At the ML-DFT-r2SCAN level, MnCaLa2O6 (P21/c) shows a total magnetic moment per atom of 0.001 Bohr magnetons per atom.
According to ML-DFT-r2SCAN, ordered Y5Bi2Sb2Se0.5S0.5 (P63/mmc) has a total magnetic moment per atom of 0.000 Bohr magnetons per atom.
At the ML-r2SCAN+U level, CuSn2ZrO7 (P2/m) shows a total magnetic moment per atom of 0.000 Bohr magnetons per atom.
At the ML-r2SCAN+rVV10 level, HgAu2AlTe4 (I-42m) shows a total magnetic moment per atom of 0.000 Bohr magnetons per atom.
According to ML-vdW-DF3-opt2, SnTiTe4 (Cmc21) has a total magnetic moment per atom of 0.000 Bohr magnetons per atom.
At the ML-DFT-r2SCAN level, PtSr2K3O6 (C2/m) shows a total magnetic moment per atom of 0.096 Bohr magnetons per atom.
According to ML-HSE06+D3, Ga2As2H2BrCl (Pm) has a total magnetic moment per atom of 0.000 Bohr magnetons per atom.
At the ML-DFT-r2SCAN level, TcSrLi3N3 (R-3) shows a total magnetic moment per atom of 0.000 Bohr magnetons per atom.
At the ML-optB86b-vdW level, Ti3Ta6Gd3Te10 (I4/mmm) shows a total magnetic moment per atom of 0.001 Bohr magnetons per atom.
At the ML-DFT-HSE06 level, TiMgSrGeO6 (Fm-3m) shows a total magnetic moment per atom of 0.000 Bohr magnetons per atom.
According to ML-DFT-r2SCAN, Co3LuP2 (Pmmn) has a total magnetic moment per atom of 0.131 Bohr magnetons per atom.
At the ML-DFT-r2SCAN level, Al3Mn (P4) shows a total magnetic moment per atom of 0.000 Bohr magnetons per atom.